Surrogate-model predictions for real and hypothetical materials (not calculations):

a-C:H (94 at.% C and 6 at.% H, ρ = 2.924 g/cm³) was studied in ML-r²SCAN+rVV10 (remark: a learned potential made the glass), where its Young's modulus (Y) equals 622 GPa. Cs4(O2)6Cl (Im-3) was studied in ML-DFT-r2SCAN, where its electron effective mass equals 3.8 m₀.